# ML estimates for possibly hypothetical materials

formula; functional; remark; electron barrier [eV]
a-B0.7Nb0.3O1.8 on a SiGe substrate; ML-r²SCAN with hybrid band edges; "a learned potential made the glass; this method failed a lab check"; 1.20
a-Si0.9Mg0.1O1.9 on a Ga2AsP substrate; ML-r²SCAN with hybrid band edges; "a learned potential made the glass; this method failed a lab check"; 3.33